Formula; Method; VBO (LiRhO2 − ZnO) [eV]
R-3m LiRhO2(10-14) on P63mc ZnO(11-20); ML-r2SCAN+rVV10 with HSE06 band edges; 0.98